According to ML-DFT (r2SCAN), Sm3Cu3Sb4(211) surface (I-43d) has a surface energy σ of 1.11 J/m2. At the ML-r2SCAN+rVV10 level, CsFePH (R3m) shows a predicted bandgap energy of 0.39 eV. At the ML-DFT (r2SCAN) level, ScY2NbN4 (I-4m2) shows a predicted bandgap energy of 0.00 eV. At the ML-r2SCAN+rVV10 level, Cu(100)/ML GaS shows an unrelaxed interfacial cleavage energy of 0.71 J/m2. At the ML-DFT (r2SCAN) level, SeO3(001) surface (P21/c) shows an ionization energy of 9.46 eV. According to ML-r2SCAN with HSE06 band edges, the AuIn2–Si(111) interface, with segregated Ge (remark: this method failed a lab check) has an electron Schottky barrier of 0.68 eV. According to ML-DD-r2SCANH with spin-orbit coupling, LaLu(BO3)2 (R-3) has a predicted bandgap energy of 8.45 eV. At the ML-r2SCAN+rVV10 level, the B-ended rhenium diboride-structured ReB2(0001)–Cu(001) interface (remark: this method failed a lab check) shows a work of interfacial separation per unit area of 2.84 J/m2. According to ML-DFT (r2SCAN), MoCrCo12 (P21/m) has a rigidity modulus of 98 GPa. According to ML-r2SCAN+rVV10, ZnAgGeAs glass (atomic ratio Zn:Ag:Ge:As = 22:17:30:31) (remark: a learned potential made the glass) has a material density of 6.20 g/cm³. According to ML-r2SCAN+rVV10 with HSE06 band edges, HfS2(0001) on top of Ag2BaGeS4(001) has a VBO (HfS2 − Ag2BaGeS4) of -1.28 eV. According to ML-DFT (PBEsol), Al6Fe8CoAg2 (P4mm) has an intrinsic resistivity at 300 K of 22.1 micro-ohm cm. At the ML-r2SCAN+rVV10 level, Pb(111)/ML SnS shows an unrelaxed interfacial cleavage energy of 0.47 J/m2. At the ML-r2SCAN with HSE06 band edges level, interstitial F in AlF3 (R-3c) (in the growth that favours it most) (remark: further charges may be stable) shows an E_form (EF at midgap) of 2.11 eV. At the ML-r2SCAN with HSE06 band edges level, Au3Zn on Si(110), with segregated Er (remark: this method failed a lab check; 4f levels left out) shows an electron Schottky barrier of 0.54 eV. According to an ML model of a dielectric-dependent hybrid+SOC, the β-Al0.75Ga1.25O3–β-Al0.5In0.5GaO3 heterointerface, strained to β-Ga2O3 (−201) (remark: this method failed a lab check) has a VBO (β-Al0.75Ga1.25O3 − β-Al0.5In0.5GaO3) of -0.51 eV.